Estimated by a model fitted to DFT

Pmmn TaNi3(001) on R-3c Ti2O3(0001) by estimated r2SCAN+rVV10 → W_sep 2.65 J/m²
cubic LaSn3(111)/hexagonal Mg(0001) by estimated r2SCAN+rVV10 → W_sep 1.32 J/m²
rhombohedral Ba2BiSbO6(10-11)/rhombohedral RbTmO2(0001) by estimated r2SCAN+rVV10 → W_sep 0.78 J/m²
hexagonal Ho(0001)/cubic BP(110) by estimated r2SCAN+rVV10 (remark: this method failed a lab check: work of separation) → W_sep 3.11 J/m²